Estimated by a model fitted to DFT

P4/mbm Hf3Ge2(111) on I4/mcm Co2B(101) by ML-r2SCAN+rVV10 → work of separation 4.28 J/m²
Ag₂BaSnS₄(010) (I222)/Na₂S(111) (Fm-3m) stack by ML-r2SCAN+rVV10 → work of separation 0.25 J/m²
TiO₂(001) (anatase type) with a La(111) overlayer by ML-r2SCAN+rVV10 (remark: this method failed a lab check: a work of adhesion's change between two substrates) → work of separation 2.14 J/m²
CoSn₂(101) (I4/mcm)/Sr₂Ru₃O₁₀(100) (C2/m) stack by ML-r2SCAN+rVV10 → work of separation 1.29 J/m²
K(100) (Im-3m)/LaCd(110) (Pm-3m) stack by ML-r2SCAN+rVV10 → work of separation 0.54 J/m²
Mg(0001) (P6₃/mmc)/ZrRh₃(111) (Pm-3m) stack by ML-r2SCAN+rVV10 → work of separation 2.91 J/m²
Hf(10-10) (P6₃/mmc)/TaSi₂(10-10) (P6₄22) stack by ML-r2SCAN+rVV10 → work of separation 4.18 J/m²
Cu₃Au(100) (Pm-3m)/HfO₂(010) (Pbca) stack by ML-r2SCAN+rVV10 (remark: this method failed a lab check: work of separation) → work of separation 1.62 J/m²
AlTi₄N₃(0001) (P6₃/mmc)/NdB₆(111) (Pm-3m) stack by ML-r2SCAN+rVV10 → work of separation 3.96 J/m²
Fm-3m NdTe(100) on I-42m Cu2ZnGeS4(110) by ML-r2SCAN+rVV10 (remark: this method failed a lab check: work of separation) → work of separation 0.95 J/m²
P63/mmc Ti3Al(10-10) on I4/mmm Y2BiO2(103) by ML-r2SCAN+rVV10 → work of separation 2.4 J/m²
R-3 BiI3(0001) on Fm-3m K2O(111) by ML-r2SCAN+rVV10 → work of separation 0.36 J/m²
Zr₂Ni(211) (I4/mcm)/Cs(110) (Im-3m) stack by ML-r2SCAN+rVV10 → work of separation 0.74 J/m²
Ta₂Se₃(10-1) (P2₁/m)/MgGeN₂(100) (Pna2₁) stack by ML-r2SCAN+rVV10 (remark: this method failed a lab check: work of separation) → work of separation 0.94 J/m²
W(110) (Im-3m)/CrB(010) (Cmcm) stack by ML-r2SCAN+rVV10 → work of separation 5.67 J/m²
Ba₂ZnAs₂(110) (Ibam)/CuGaSe₂(101) (I-42d) stack by ML-r2SCAN+rVV10 → work of separation 0.82 J/m²
Pm-3m ScAl3(100) on I4/mcm Hf2Si(211) by ML-r2SCAN+rVV10 → work of separation 3 J/m²
CdZnTe₂(100) (P-4m2) [zincblende (110)]/RbBr(100) (Fm-3m) stack by ML-r2SCAN+rVV10 → work of separation 0.2 J/m²
ScPt(110) (Pm-3m)/PdGa(110) (P2₁3) stack by ML-r2SCAN+rVV10 → work of separation 2.71 J/m²
CaCd₂Sb₂(0001) (P-3m1)/RbLuSe₂(10-11) (R-3m) stack by ML-r2SCAN+rVV10 → work of separation 0.37 J/m²
NiS(11-20) (R3m)/CoPt(001) (P4/mmm) stack by ML-r2SCAN+rVV10 → work of separation 3.13 J/m²
Cr(110) on C(0001) (graphite structure) by ML-r2SCAN+rVV10 (remark: this method failed its lab check) → work of separation 1.14 J/m²
F-43m CdSe(110) on Pm-3m SrZrO3(110) by ML-r2SCAN+rVV10 → work of separation 1.07 J/m²
LaNi₂(100) (Fd-3m)/Na₃AgO₂(001) (Ibam) stack by ML-r2SCAN+rVV10 (remark: this method failed a lab check: work of separation) → work of separation 1.66 J/m²
Os(0001) on WSi-ended W5Si3(110) (W5Si3 structure) by ML-r2SCAN+rVV10 (remark: this method has passed no lab check, and failed one on pairs that react) → work of separation 5.08 J/m²
SrCO₃(101) (Pnma)/Bi₄Si₃O₁₂(100) (I-43d) stack by ML-r2SCAN+rVV10 → work of separation 0.62 J/m²
Tl(0001) on VC(001) (rock salt structure) by ML-r2SCAN+rVV10 (remark: this method has passed no lab check, and failed one on pairs that react) → work of separation 1.04 J/m²
DyH₂(110) (Fm-3m)/NbGa₃(001) (I4/mmm) stack by ML-r2SCAN+rVV10 → work of separation 1.93 J/m²
TaSe₃(001) (P2₁/m)/CdZnTe₂(112) (P-4m2) [zincblende (110)] stack by ML-r2SCAN+rVV10 (remark: this method failed a lab check: work of separation) → work of separation 0.31 J/m²
PrH₂(111) (Fm-3m)/Ti₂N(111) (P4₂/mnm) stack by ML-r2SCAN+rVV10 → work of separation 2.03 J/m²
NbO(100) (Pm-3m)/YRh₂(100) (Fd-3m) stack by ML-r2SCAN+rVV10 → work of separation 3.53 J/m²
SrSn(001) (Cmcm)/BaCu₂S₂(100) (Pnma) stack by ML-r2SCAN+rVV10 (remark: this method failed a lab check: work of separation) → work of separation 1.45 J/m²